A fitted model's guesses for materials that may not exist (not calculations)

ML-r²SCAN shifted to the HSE06 gap run on SrMg2RuH8 (strontium magnesium ruthenium hydride) (space group P-3m1, #164) finished: ordinary-ray index of refraction at a wavelength of 589 nm = 2.1
ML-r²SCAN+U shifted to the HSE06 gap run on NiSc2O4 (nickel scandium oxide) (space group P4/mbm, #127) finished: ordinary-ray index of refraction at a wavelength of 589 nm = 2.1
ML-r²SCAN shifted to the HSE06 gap run on LiBi4F13 (space group I-4) finished: ordinary-ray index of refraction at a wavelength of 589 nm = 1.8
ML-r²SCAN shifted to the HSE06 gap run on Bi2SrHfO6 (bismuth strontium hafnium oxide) (space group R-3m, #166) finished: ordinary-ray index of refraction at a wavelength of 589 nm = 2.3
ML-r²SCAN+rVV10 shifted to the HSE06 gap run on Rb2ZrF5I (space group I4mm, #107) finished: ordinary-ray index of refraction at a wavelength of 589 nm = 1.6
ML-r²SCAN shifted to the HSE06 gap run on Li3CuAl2O4F2 (space group P63/mmc, #194) finished: ordinary-ray index of refraction at a wavelength of 589 nm = 1.8
ML-r²SCAN shifted to the HSE06 gap+SOC run on CsCdBr3 (cesium cadmium bromide) (space group P4/mbm, #127) finished: ordinary-ray index of refraction at a wavelength of 589 nm = 2.0
ML-r²SCAN shifted to the HSE06 gap+SOC run on KBiZn2Cl8 (potassium bismuth zinc chloride) (space group R-3, #148) finished: ordinary-ray index of refraction at a wavelength of 589 nm = 2.0
ML-r²SCAN shifted to the HSE06 gap run on MgZrS3 (magnesium zirconium sulfide) (space group R-3, #148) finished: ordinary-ray index of refraction at a wavelength of 589 nm = 3.0
ML-r²SCAN+rVV10 shifted to the HSE06 gap run on Rb2SnHF5 (space group I4mm, #107) finished: ordinary-ray index of refraction at a wavelength of 589 nm = 1.5
ML-r²SCAN shifted to the HSE06 gap run on In2H2OCl (space group P4mm) finished: ordinary-ray index of refraction at a wavelength of 589 nm = 2.6
ML-r²SCAN+U shifted to the HSE06 gap run on RbMnPuCl6 (rubidium manganese plutonium chloride) (space group P-31c, #163) finished: ordinary-ray index of refraction at a wavelength of 589 nm = 1.7
ML-r²SCAN shifted to the HSE06 gap run on Ba5Ca5Al6F38 (barium calcium aluminum fluoride) (space group I4/m, #87) finished: ordinary-ray index of refraction at a wavelength of 589 nm = 1.5
ML-r²SCAN+U shifted to the HSE06 gap run on CaVZn2CuF12 (space group P-31c, #163) finished: ordinary-ray index of refraction at a wavelength of 589 nm = 1.6
ML-r²SCAN shifted to the HSE06 gap run on KSb(AsO4)2 (space group P-3, #147) finished: ordinary-ray index of refraction at a wavelength of 589 nm = 1.7
ML-r²SCAN shifted to the HSE06 gap run on NaBaSn2F11 (sodium barium tin fluoride) (space group I4/m, #87) finished: ordinary-ray index of refraction at a wavelength of 589 nm = 1.5